Estimates for ideal, clean interfaces

We ran surrogate r2SCAN+rVV10 on the orthorhombic PtSi(100)/rhombohedral Ti₈C₅(01-15) interface and found that its ideal work of separation (W_sep) is 3.3 J/m^2.
We ran surrogate r2SCAN+rVV10 on Pm-3m Ni3Si(100) on P-3m1 SrMg2Bi2(0001) (remark: this method failed a lab check: work of separation) and found that its ideal work of separation (W_sep) is 2.2 J/m^2.
We ran surrogate r2SCAN+rVV10 on V-terminated V₂AlC(0001) covered by Sb(0001) (remark: this method has passed no lab check, and failed one on pairs that react) and found that its separation work is 2.2 J/m^2.
When P6/mmm YGa2(0001) on I4/mcm Hf2Si(211) is calculated with surrogate r2SCAN+rVV10, the ideal work of separation (W_sep) is 2.9 J/m^2.
We ran surrogate r2SCAN+rVV10 on Fm-3m GdSb(100) on Cmcm TaB(010) and found that its ideal work of separation (W_sep) is 2.9 J/m^2.
When the orthorhombic Rh₂O₃(010)/orthorhombic Sr₂GeSe₄(010) interface is calculated with surrogate r2SCAN+rVV10, the ideal work of separation (W_sep) is 1.1 J/m^2.
When the cubic Co₂FeSi(100)/cubic RbCaF₃(100) interface is calculated with surrogate r2SCAN+rVV10 (remark: this method failed a lab check: work of separation), the ideal work of separation (W_sep) is 0.9 J/m^2.
When Re(0001) on Nb2O5(100) (B-type pentoxide structure) is calculated with surrogate r2SCAN+rVV10 (remark: this method failed a lab check: a work of adhesion's change between two substrates), the separation work is 1.5 J/m^2.